Surrogate-model predictions

When the N_Se-As_Se associate in cubic zinc selenide is calculated with ML-HSE06, the complex binding energy for (As_Se-N_Se)⁻² formed from As_Se⁻¹ + N_Se⁻¹ (energy released on pairing) is -0.2 eV.